amorphous Sb42S50Te8 / ML-r2SCAN+D3 (remark: a learned potential made the glass) / formation energy: -0.17 eV/atom